Compound; Symmetry; Theory; Current spin polarization [%]
YMn3Ni8; P3m1; ML-r2SCAN; 42
ScMoRh; Imma; ML-r2SCAN; -3
ScCoGa3; Pm-3m; ML-r2SCAN; 5
Ta3NbMn4; Pmmm; ML-r2SCAN; -11
Sc2ReB6; Pbam; ML-r2SCAN; 5
NiIr2Au; I-4m2; ML-r2SCAN; 10
Co3In3P4; Fm-3m; ML-r2SCAN+rVV10; 30
Ti2TaCu; P4/mmm; ML-r2SCAN; -2